Approximate values from a learned model for possibly hypothetical materials

| Compound | Functional | Remark | Predicted Tauc optical gap [eV] |
|---|---|---|---|
| amorphous In80Ba20 oxide | ML-r²SCAN with HSE06's shift | a learned potential made the glass; this method failed a lab check | 2.28 |
| Sr0.2In0.08Se0.44S0.28 glass | ML-r²SCAN with HSE06's shift | a learned potential made the glass; this method failed a lab check | 1.99 |
| Nb0.58Zr0.3Ta0.12O2.35 glass | ML-r²SCAN with HSE06's shift | a learned potential made the glass; this method failed a lab check | 4.28 |
| amorphous (P2O5)0.319(HfO2)0.551(Lu2O3)0.13 | ML-r²SCAN with HSE06's shift | a learned potential made the glass; this method failed a lab check | 6.23 |
| As0.08Sb0.28Te0.64 glass | ML-r²SCAN with HSE06's shift | a learned potential made the glass; this method failed a lab check | 0.60 |
| amorphous Al51Zr35Hf14 oxide | ML-r²SCAN with HSE06's shift | a learned potential made the glass; this method failed a lab check | 5.44 |
| Ti0.37Nb0.34La0.29O2.025 glass | ML-r²SCAN with HSE06's shift | a learned potential made the glass; this method failed a lab check | 4.33 |
| Nb0.66Al0.34O2.16 glass | ML-r²SCAN with HSE06's shift | a learned potential made the glass; this method failed a lab check | 4.30 |